Nominal ML-estimated bulk modulus B of TiGeTe: 40.0 GPa
Answer: the room-temperature ML-estimated bulk modulus of Fe0.68Mn0.32 (space group Fm-3m) is 130 GPa.